# A fitted model's guesses for real and hypothetical materials (not simulated directly)

According to ML-r2SCAN+rVV10 with HSE06 band edges, a Fd-3m MgAl₂O₄(100)/Pnnm OsP₂(101) stack has a valence band discontinuity ΔEv (positive if higher in MgAl₂O₄) of -3.5 eV.